Surrogate-model predictions

When BaMg2Bi2(10-11) (P-3m1) covered by Ti2InN(10-10) (P6_3/mmc) is calculated with surrogate r2SCAN+rVV10 (remark: this method failed a lab check: work of separation), the work of separation is 0.9 J/m².
We ran surrogate r2SCAN+rVV10 on KHoS2(10-14) (R-3m) covered by Al(110) (Fm-3m) (remark: this method failed a lab check: work of separation) and found that its work of separation is 0.89 J/m².
When the La(111)/Al2SiO5(001) interface is calculated with surrogate r2SCAN+rVV10 (remark: this method failed a lab check: a work of adhesion's change between two substrates), the work of separation is 1.78 J/m².
We ran surrogate r2SCAN+rVV10 on PtAs2(110) (Pa-3) covered by NaScO2(0001) (R-3m) and found that its work of separation is 0.57 J/m².